Properties predicted by machine learning for possibly hypothetical materials (not first-principles results):

formula & space group & theory & ΔE$_f$ [eV/atom] \\
\hline
LaI3 & Cmcm & ML-r2SCAN+rVV10 & -1.74 \\
barium cerium phosphide (BaCeP$_2$) & R$\bar{3}$m, No. 166 & ML-PBEsol & -1.25 \\
intermetallic Co$_5$WIr$_6$ & Immm, No. 71 & ML-r²SCAN & -0.04 \\
aluminum fluoride (AlF$_3$) & P6/mmm, No. 191 & ML-r²SCAN & -3.76 \\
Rb2KZrSF5 & P-31m & ML-r²SCAN & -3.16 \\
Sr$_2$V$_5$As$_4$Pd$_8$Pt & P$\bar{6}$, No. 174 & ML-r²SCAN & -0.60 \\
Tl$_4$Zn$_2$SnGeTe$_8$ & P$\bar{1}$, No. 2 & ML-r2SCAN+rVV10 & -0.31 \\
Zn$_6$Si$_3$Ge$_3$W$_4$ & C2/m, No. 12 & ML-r²SCAN & 0.02 \\